Task: estimate the ML-r2SCAN result for SrSn(AsO4)2 [P-3].
Answer: ion-clamped dielectric constant (r²SCAN) 3.13

Task: estimate the ML-r2SCAN result for Ag<sub>2</sub>In<sub>2</sub>GeSe<sub>6</sub> [P-1, No. 2].
Answer: ion-clamped dielectric constant (r²SCAN) 7.23

Q: What does ML-r2SCAN+U give for Ge<sub>2</sub>WO<sub>7</sub> [C2/m, No. 12]?
A: The high-frequency dielectric constant is 4.36.

Task: estimate the ML-HSEsol result for CdAl<sub>2</sub>Te<sub>4</sub> [I-4, No. 82].
Answer: high-frequency dielectric constant 7.05

Q: What does ML-r2SCAN+U give for Au<sub>2</sub>Cu<sub>6</sub>Ti<sub>3</sub>SiO<sub>12</sub> [P-1, No. 2]?
A: The high-frequency dielectric constant is 7.15.

Task: estimate the ML-r2SCAN result for ZnGeAsP [Cc, No. 9].
Answer: high-frequency dielectric constant 11.7

Task: estimate the ML-HSE06, on the structure from r2SCAN+U result for GaTaO4 [P-1].
Answer: electronic contribution to the relative permittivity at the HSE06 level 4.10

Task: estimate the ML-HSE06 result for CsTl2F3 [Pmc21].
Answer: high-frequency dielectric constant 3.30

Task: estimate the ML-r2SCAN result for Mg<sub>2</sub>V<sub>2</sub>O<sub>7</sub> [C2/c, No. 15].
Answer: high-frequency dielectric constant 3.36

Task: estimate the ML-r2SCAN result for ordered BeSiSb<sub>0.0625</sub>As<sub>0.9375</sub>P [P1, No. 1].
Answer: ion-clamped dielectric constant (r²SCAN) 9.4

Q: What does ML-r2SCAN give for Sr2MgIn2N4 [C2/c]?
A: The high-frequency dielectric constant is 6.45.

Q: What does ML-HSE06 give for Sr2TaNb3O12 [I-4m2]?
A: The high-frequency dielectric constant is 4.34.

Task: estimate the ML-r2SCAN+U and HSE06 result for Ti<sub>3</sub>V<sub>5</sub>O<sub>16</sub> [Cm, No. 8].
Answer: high-frequency dielectric constant 5.63

Q: What does ML-r2SCAN give for HfTeO<sub>4</sub> [Pca2<sub>1</sub>, No. 29]?
A: The high-frequency dielectric constant is 4.70.

Task: estimate the ML-r2SCAN result for SmScO<sub>3</sub> [Ibca, No. 73].
Answer: ion-clamped dielectric constant (r²SCAN) 4.12

Task: estimate the ML-r2SCAN result for BaRbScSe3 [P21/m].
Answer: high-frequency dielectric constant 5.07

Q: What does ML-r2SCAN give for SrMg<sub>2</sub>F<sub>6</sub> [P-31m, No. 162]?
A: The high-frequency dielectric constant is 1.94.

Task: estimate the ML-HSE06 result for Y3Cu2I2F9 [R-3].
Answer: high-frequency dielectric constant 2.97

Task: estimate the ML-HSE06 result for Zn<sub>7</sub>V<sub>8</sub>O<sub>22</sub>(O<sub>2</sub>) [C2/m, No. 12].
Answer: high-frequency dielectric constant 5.16

Q: What does ML-r2SCAN and r2SCAN+rVV10 give for CrGeS<sub>3</sub> [R-3, No. 148]?
A: The high-frequency dielectric constant is 7.80.

Q: What does ML-r2SCAN and r2SCAN+rVV10 give for Li<sub>6</sub>CaTe<sub>4</sub> [P4<sub>2</sub>/nmc, No. 137]?
A: The high-frequency dielectric constant is 4.90.

Task: estimate the ML-r2SCAN result for K<sub>2</sub>BaLa<sub>3</sub>Cu<sub>3</sub>Te<sub>9</sub> [Pnma, No. 62].
Answer: high-frequency dielectric constant 8.8

Q: What does ML-r2SCAN give for Cd<sub>4</sub>Ag<sub>8</sub>Ge<sub>3</sub>PbS<sub>16</sub> [P-1, No. 2]?
A: The ion-clamped dielectric constant (r²SCAN) is 7.29.

Q: What does ML-r2SCAN and r2SCAN+rVV10 give for Sr<sub>2</sub>CaTe<sub>3</sub> [P-3m1, No. 164]?
A: The high-frequency dielectric constant is 5.54.

Task: estimate the ML-r2SCAN and r2SCAN+rVV10 result for SrSe<sub>3</sub> [Pc, No. 7].
Answer: high-frequency dielectric constant 8.2

Task: estimate the ML-r2SCAN result for Na<sub>2</sub>B<sub>2</sub>Se<sub>7</sub> [C2/c, No. 15].
Answer: ion-clamped dielectric constant (r²SCAN) 5.44

Task: estimate the ML-HSE06 result for Gd<sub>3</sub>CdGaS<sub>7</sub> [C2/c, No. 15].
Answer: high-frequency dielectric constant 6.37

Q: What does ML-r2SCAN and HSE06 give for AsYF<sub>6</sub> [Pmn2<sub>1</sub>, No. 31]?
A: The high-frequency dielectric constant is 2.33.

Q: What does ML-r2SCAN and r2SCAN+rVV10 give for RuAsP<sub>3</sub> [Fddd, No. 70]?
A: The high-frequency dielectric constant is 17.5.

Q: What does ML-HSE06 give for Sr<sub>2</sub>Mn(PO<sub>4</sub>)<sub>2</sub> [P2<sub>1</sub>/c, No. 14]?
A: The high-frequency dielectric constant is 2.69.

Q: What does ML-r2SCAN+U and HSE06 give for PuMn(SeO<sub>4</sub>)<sub>2</sub> [I-4m2, No. 119]?
A: The high-frequency dielectric constant is 3.47.

Task: estimate the ML-r2SCAN result for Mg<sub>3</sub>Cu<sub>2</sub>Al<sub>5</sub>S<sub>10</sub> [P2<sub>1</sub>, No. 4].
Answer: ion-clamped dielectric constant (r²SCAN) 5.11